Estimates, from a fitted model

# ML-estimated Poisson's ratio; ML-estimated thermal expansion coefficient α [10⁻⁶ K⁻¹]
Ca3Co4O8 is 0.31, 10.7
Mg$_{0.982}$Ge$_{0.018}$O$_{2}$H$_{2}$ is 0.17, 14.2
Cs$_{6}$InSb$_{3}$ is 0.31, 32.2
ZrH$_{4}$C$_{4}$O is 0.30, 21.2
thulium niobate is 0.31, 8.6
P6$_{3}$/mmc CoCuSn is 0.31, 15.2